Surrogate-model predictions

We ran ML-estimated r2SCAN+rVV10 on tetragonal NbAs(101) grown on hexagonal CaIn2P2(0001) (remark: this method failed a lab check: work of separation) and found that its work of separation is 1.8 J/m2.

We ran ML-estimated r2SCAN+rVV10 on rock-salt TbAs(100) grown on C15 YNi2(100) and found that its work of separation is 2.2 J/m2.

When α-B6O(01-12) grown on α-CdP2(010) is calculated with ML-estimated r2SCAN+rVV10, the work of separation is 1.6 J/m2.

When α-Pt2Si(100) grown on TaN(11-20) (P-6m2) is calculated with ML-estimated r2SCAN+rVV10, the work of separation is 3.2 J/m2.